Values estimated by a neural network for materials that may not exist (not calculations):

ML-DFT (r2SCAN) gives zirconium strontium oxynitride glass (Zr0.9Sr0.1O1.655N0.164) (remark: a learned potential made the glass) an ε_s of 23.
ML-DFT (r2SCAN) gives Ti0.78Ta0.16Zn0.06Ox glass (remark: a learned potential made the glass) an ε_s of 29.
ML-DFT (r2SCAN) predicts that germanium scandium silicon oxynitride glass (Ge0.57Sc0.23Si0.2O0.754N0.754) (remark: a learned potential made the glass) has an ε_s of 12.
ML-DFT (r2SCAN) gives Ge0.71Bi0.29Ox glass (remark: a learned potential made the glass) an ε_s of 11.
ML-DFT (r2SCAN) predicts that Nb0.92Ge0.08Ox glass (remark: a learned potential made the glass) has an ε_s of 22.
ML-DFT (r2SCAN) gives amorphous Al85Bi15 oxynitride with 23% N (remark: a learned potential made the glass) an ε_s of 11.
ML-DFT (r2SCAN) gives Se0.38As0.31Ge0.17S0.14 glass (remark: a learned potential made the glass) an ε_s of 10.
ML-DFT (r2SCAN) predicts that amorphous Al73In27 oxynitride with 12% N (remark: a learned potential made the glass) has an ε_s of 11.
ML-DFT (r2SCAN) predicts that B0.33Sr0.32Hf0.22Zr0.13Ox glass (remark: a learned potential made the glass) has an ε_s of 12.
ML-DFT (r2SCAN) predicts that amorphous Ca61Ga25Ge8In6 oxide (remark: a learned potential made the glass) has an ε_s of 13.
ML-DFT (r2SCAN) gives ZrSiTiOx glass (Zr:Si:Ti = 41:31:28) (remark: a learned potential made the glass) an ε_s of 15.
ML-DFT (r2SCAN) gives TiSiOx glass (Ti:Si = 76:24) (remark: a learned potential made the glass) an ε_s of 18.